Estimates, from a fitted model

For each compound: ML-estimated θ_D [kelvins]; ML-estimated thermal conductivity [W/(m K)]; ML-estimated bulk modulus K [GPa]; ML-estimated atomic volume [Å³]; ML-estimated Young's modulus [GPa]
ZnAg2SiSe3S: 214 0.36 56 22.9 49
SiPt2O6: 457 22 229 10.34 240
Ag2HgF4: 144 0.77 58 15.22 25
ErMo2Si2C: 407 14 175 15.12 240
Mn2O: 441 10 117 11.64 160
Im-3m ScNbZr: 240 15 86 22.0 74
CeGa2Pd: 245 12 89 20.0 100
ErSn1.08Ge0.92: 257 20 73 23.0 110
LiIn2W: 264 22 88 18.27 120
Nb1.59Sb1.41I7: 127 0.67 15.8 36.9 25
Ti2Re3Si5: 462 8 220 13.86 320
ordered Ta0.75Nb0.25Se2: 205 4.8 48.6 21.7 69
V2ErO2: 402 7.0 157 12.23 200
SbOI: 157 1.5 25.8 25.4 37
ZrCuSb: 316 14 103 18.71 150
IrCo2AsGa4: 329 5.5 150 14.39 170